{"formula": "AsMg₂Se₂Te₂Zn", "sg": "C2", "case": "nitrogen substitutional on selenium", "xc": "an ML model of the study of a defect (r2SCAN, against HSE06's band edges)", "remark": "further charges may be stable", "ΔH_f of the defect at E_F = E_VBM + E_g/2 in its most favorable growth limit [eV]": 1.98}
{"formula": "AlBaScTe₄", "sg": "I4̄", "case": "(100) surface plane, from the bulk band edges", "xc": "ML-DFT-r2SCAN", "VBM depth below vacuum [eV]": 5.70}
{"formula": "La₃NSe₃", "sg": "Pnma", "case": "(100) surface plane", "xc": "ML-r2SCAN+D4", "VBM depth below vacuum [eV]": 4.97}
{"formula": "CaF₅Lu", "sg": "R3̄", "xc": "ML-DFT-r2SCAN", "effective mass of electrons [mₑ]": 0.56}
{"formula": "ReSiTa", "sg": "P6̄2m", "case": "(101̄0) surface plane", "xc": "ML-DFT-r2SCAN", "E_surf [J/m²]": 2.79}
{"formula": "Ca₅GePd₅Po₃Tl", "sg": "P3̄m1", "case": "(101̄3) surface plane", "xc": "ML-RPBE", "energy of hydrogen adsorption with the revised Perdew–Burke–Ernzerhof (RPBE) functional [eV]": -0.14}
{"formula": "As₆O₂₁SrTa₂", "sg": "P2₁/c", "xc": "ML-DFT-r2SCAN", "effective mass of electrons [mₑ]": 1.07}
{"formula": "Ba₂F₂MgO₂", "sg": "I4/mmm", "case": "(105) surface plane, from the bulk band edges", "xc": "ML-DFT-HSE06", "VBM depth below vacuum [eV]": 4.08}
{"formula": "B₄Hg₄Ti₃", "sg": "P3̄m1", "xc": "ML-DFT-r2SCAN", "formation energy per atom [eV atom⁻¹]": -0.53}
{"formula": "LaGaO3", "sg": "Pnma", "case": "(100) surface", "xc": "ML-DFT-r2SCAN", "OH adsorption energy (r2SCAN) [eV]": 0.87}
{"formula": "Cd₂MgSb₂", "sg": "I4₁/acd", "xc": "ML-r2SCAN+rVV10", "hole effective mass m_p* [mₑ]": 0.38}
{"formula": "SiGe(110)/Pt₃Si interface", "xc": "ML-DFT-r2SCAN", "interface energy E_int [J/m²]": -0.30}
{"formula": "Ac10Se19", "sg": "P42/n", "case": "F on Se's site", "xc": "ML-r2SCAN+rVV10 with HSE06 band edges", "remark": "further charges may be stable", "donor level (+/0) above E_v [eV]": 1.04}
{"formula": "Al₉Cu₅Sr₂Y₂", "sg": "R3̄m", "xc": "ML-DFT-r2SCAN", "plasma energy ħω_p [eV]": 3.66}
{"formula": "B₆CoGa₅O₁₈", "sg": "P321", "case": "(101̄1) surface plane, from the bulk band edges", "xc": "ML-DFT-HSE06", "VBM depth below vacuum [eV]": 9.18}
{"formula": "scandium trifluoride", "sg": "Pm3̄m", "xc": "ML-r2SCAN+U and HSE06", "high-frequency dielectric constant": 1.99}